A fitted model's guesses for materials that may not exist.

We ran ML-r2SCAN on ScPt$_3$/Ga$_2$AsSb(110) and found that its interfacial energy is 0.41 J m-2.

We ran ML-HSE06 on selenium replacing antimony in ScPtSb (space group F-43m) (remark: further charges may be stable) and found that its (0/+1) donor level above the valence band is 0.84 eV.

When Rb2TlGaWO7 (space group P-1) is calculated with ML-HSE06, the high-frequency dielectric constant is 3.29.

When Sc4Bi3 (space group R-3m) is calculated with ML-r2SCAN+rVV10, the modulus of rigidity is 34.1 GPa.

When migration of the manganese interstitial in tetragonal MnCO2 (space group #122) (ion charge: 2, path: the easiest) is calculated with ML-r2SCAN on a learned potential's paths, the activation barrier for hopping is 1.03 eV.

We ran ML-r2SCAN on amorphous Al-Ba-Zn-O-N (cation ratio Al:Ba:Zn = 81:12:7, N/(N+O) = 0.38) (remark: a learned potential made the glass) and found that its zero-frequency dielectric constant is 10.3.

When a dilute Se solute in Ru (space group P6$_3$/mmc) is calculated with ML-r2SCAN, the solution energy referenced to the solute's elemental chemical potential is 1.92 eV.

We ran ML-r2SCAN+rVV10 with HSE06 band edges on the ScF$_3$(110)/HoAuSn(110) heterojunction (remark: 4f levels left out) and found that its valence band discontinuity ΔE$_v$ (positive if higher in ScF$_3$) is -6.93 eV.

We ran ML-HSE06 + SOC on an In$_x$Ga$_{1-x}$As (x = 0.9375)/In$_x$Al$_{1-x}$As (x = 0.0625) heterostructure grown on InP(001) (remark: this method failed a lab check) and found that its conduction band discontinuity ΔE$_c$ (positive if higher in In$_{0.0625}$Al$_{0.9375}$As) is 0.85 eV.

When an Al$_x$Ga$_{1-x}$Sb (x = 0.8125)/In$_{0.875}$Ga$_{0.125}$As$_{0.6875}$P$_{0.3125}$ heterostructure grown on In$_{0.5}$Al$_{0.5}$As(110) is calculated with ML-HSE06 + SOC (remark: this method failed a lab check), the valence band discontinuity ΔE$_v$ (positive if higher in Al$_{0.8125}$Ga$_{0.1875}$Sb) is 0.61 eV.

We ran ML-r2SCAN on Zr$_4$Mo$_5$O$_9$ (space group P-6m2) and found that its resistivity ρ at 300 K is 39.6 μΩ cm.

When Li2AuTaSe4 (space group Fddd) is calculated with ML-r2SCAN and r2SCAN+rVV10, the ε$_s$ is 8.5.

We ran ML-r2SCAN+rVV10 on amorphous Zr17Se59Sn24 (remark: a learned potential made the glass) and found that its formation energy relative to the pure elements is -0.71 eV per atom.

When Cs$_3$Co$_2$Br$_8$ (space group R-3m) is calculated with ML-HSE06, the predicted band gap E$_g$ is 0.00 eV.

When amorphous Si–Sb–Se–S (34 at.% Si, 13 at.% Sb, 39 at.% Se and 14 at.% S) is calculated with ML-r2SCAN (remark: a learned potential made the glass), the zero-frequency dielectric constant is 8.5.

We ran ML-r2SCAN+rVV10 on the CaGe$_4$S$_5$ (100) surface (space group Pnma) and found that its E$_{vac}$ − E$_{VBM}$ is 5.09 eV.

We ran ML-r2SCAN on BaGe$_6$N$_8$ (space group Imm2) (remark: without LO-TO splitting) and found that its top zone-centre optical mode is 926 cm⁻¹.

When the ML WSSe (S side down)/ZrC(100) interface is calculated with ML-r2SCAN+rVV10, the work per unit area to rigidly separate the interface is 0.54 J m-2.

We ran ML-r2SCAN+U on the BaSr$_5$ScGaCo$_2$O$_{12}$ (103) surface (space group P4/nmm) and found that its E$_{vac}$ − E$_{VBM}$ is 3.78 eV.

We ran ML-r2SCAN on LiAl3SnSb2 (space group P3m1) and found that its electronic dielectric permittivity ε$_{el}$ (r2SCAN meta-GGA) is 12.2.

We ran ML-r2SCAN on Zr$_2$CuZn$_3$ (space group Pmm2) and found that its modulus of rigidity is 64 GPa.

When Im-3m Mo(110) on P63/mmc MnTe(10-12) is calculated with ML-r2SCAN+rVV10 with HSE06 band edges (remark: this method failed a lab check), the n-type Schottky barrier is 0.53 eV.

We ran ML-r2SCAN on CaPb$_3$/ZnO(000-1) and found that its interfacial energy is -0.96 J m-2.

When the ML BiOBr/CoSi$_2$(111) interface is calculated with ML-r2SCAN+rVV10 with HSE06 band edges (remark: this method failed a lab check), the n-type Schottky barrier is 0.07 eV.